A (021) slab of scandium oxide hydroxide (Pnma, no. 62) was studied in ML-r2SCAN+rVV10, where its ionization potential equals 6.56 eV.
A (11-23) slab of zinc(II) fluoride (P6_3/mmc, no. 194) was studied in ML-r2SCAN+rVV10, where its ionization potential equals 8.50 eV.
Within ML-r2SCAN+rVV10, a (101) slab of C12H18O2 (P-1, no. 2) is found to have an ionization potential of 5.34 eV.
A (1-10) slab of LiGdHg10Se4S8 (P1, no. 1) was studied in ML-r2SCAN+rVV10, where its ionization potential equals 5.69 eV.
A (211) slab of rubidium magnesium trifluoride (Pm-3m, no. 221) was studied in ML-r2SCAN, where its ionization potential equals 8.00 eV.
Within ML-r2SCAN+rVV10, a (010) slab of silver mercury tin telluride (Ag2HgSnTe4) (Pnnm, no. 58) is found to have an ionization potential of 5.10 eV.
A (21-34) slab of CaGeF6 (R-3, no. 148) was studied in ML-r2SCAN+rVV10, where its ionization potential equals 9.50 eV.
Within ML-r2SCAN, the (11-21) surface of MgIrTlH6 (P312) is found to have an ionization potential of 5.25 eV.
The (112) surface of Tl2TiBeO6 (P21/c) was studied in ML-r2SCAN+U, where its ionization potential equals 6.88 eV.
A (0001) slab of lead europium iodide (Pb3EuI8) (R-3m, no. 166) was studied in ML-r2SCAN+rVV10, where its ionization potential equals 4.26 eV.
Within ML-r2SCAN, the (20-1) surface of PbCe2Si2S8 (C2/m) is found to have an ionization potential of 4.83 eV.
A (10-17) slab of SrNi2(NbO4)2 (R-3, no. 148) was studied in ML-r2SCAN+U, where its ionization potential equals 6.71 eV.
A (10-12) slab of Be3SeS2 (P3m1, no. 156) was studied in ML-r2SCAN+rVV10, where its ionization potential equals 6.35 eV.
Within ML-r2SCAN+U, a (110) slab of BaMn2S2O7 (C2/c, no. 15) is found to have an ionization potential of 5.50 eV.
Within ML-r2SCAN+rVV10, a (010) slab of B4SbN3 (Pmn2_1, no. 31) is found to have an ionization potential of 4.62 eV.
Within ML-r2SCAN+U, a (100) slab of cesium chromium vanadium oxide (CsCrV2O7) (P2/c, no. 13) is found to have an ionization potential of 3.54 eV.
A (010) slab of scandium orthovanadate (Cmmm, no. 65) was studied in ML-r2SCAN, where its ionization potential equals 7.26 eV.
Within ML-r2SCAN, the (211) surface of Ca2H2Te (I4/mmm) is found to have an ionization potential of 4.36 eV.
Within ML-r2SCAN+rVV10, the (001) surface of C13H11NS2 (P-1) is found to have an ionization potential of 4.87 eV.
A (001) slab of SeTiO4 (P-1, no. 2) was studied in ML-r2SCAN, where its ionization potential equals 7.12 eV.
Within ML-r2SCAN+rVV10, the (100) surface of Cd2(O2)Br2 (P21/m) is found to have an ionization potential of 6.79 eV.
The (10-10) surface of Sr6SiO8 (P63mc) was studied in ML-r2SCAN, where its ionization potential equals 3.25 eV.
Within ML-r2SCAN+rVV10, a (001) slab of C12H6CdF2N2O4 (C2/c, no. 15) is found to have an ionization potential of 6.32 eV.
Within ML-r2SCAN+rVV10, the (101) surface of Li3AgNp2S6 (C2/m) is found to have an ionization potential of 5.10 eV.